| formula | space group | system | functional | remark | result |
|---|---|---|---|---|---|
| Hf1 Mo5 V6 | P3m1, No. 156 | - | ML-PBEsol | - | resistivity ρ at 300 K 26.4 μΩ cm |
| amorphous Si0.74Ti0.16Ba0.1O1.9 | - | - | ML-r2SCAN+rVV10 | a learned potential made the glass | formation energy per atom -3.07 eV atom⁻¹ |
| interface between Au(001) and Al-terminated 211 MAX-type Ti2AlC(0001) | - | - | ML-r2SCAN+rVV10 | this method failed a lab check | ideal work of separation 3.21 J m-2 |
| F1 H2 O1 P1 | P2_1/c, No. 14 | (011) surface plane | ML-r2SCAN+rVV10 | - | E_vac − E_VBM 7.60 eV |
| α-Cr | - | single calcium impurity atom | ML-r2SCAN | - | impurity solution energy relative to its pure element 3.74 eV |
| Ca4 Mn2 O7 | Cmce, No. 64 | (100) surface plane | ML-r2SCAN | - | E_vac − E_VBM 3.20 eV |
| Mn2O(PO4) | Pnnm | - | ML-r2SCAN+U | - | estimated bandgap energy 0.59 eV |
| Ir6 Nb1 Rh1 | Pm, No. 6 | - | ML-r2SCAN | - | B0 350 GPa |
| B1 Ba2 Ga3 | Fmmm, No. 69 | - | ML-r2SCAN | - | B0 43.9 GPa |
| LaSc0.75Y0.25O3/LaInO3 heterostructure, (001) orientation, at the in-plane lattice constant of LaSc0.5In0.5O3 | - | - | an ML model of a dielectric-dependent hybrid with spin–orbit coupling | this method failed a lab check | conduction-band offset (LaInO3 minus LaSc0.75Y0.25O3) -1.32 eV |
| CuMg2GaSe4 | I-42m | at 300 K | ML-r2SCAN | - | isotopically pure κph 6.1 W/mK |
| Hg1 S1 | P3_221, No. 154 | palladium substituting for mercury | an ML model of the study of a defect (r2SCAN+rVV10, against HSE06's band edges, with one trapped carrier's self-interaction removed) | further charges may be stable | formation energy of the defect with the Fermi level at mid-gap, under growth conditions that favour it 0.83 eV |